Machine-learning estimates, not calculations

Calculations on C substituting for O paired with a S atom occupying an O site in polar orthorhombic HfO2 with ML-estimated HSE06 yield a defect-pair binding energy for C_O(0) + S_O(0) → C_O–S_O(0) of 1.59 eV.
Calculations on Sb substituting for Si next to a single Co interstitial in 4H-SiC (P63mc) with ML-estimated HSE06 yield a charge-neutral pair binding energy of 0.75 eV.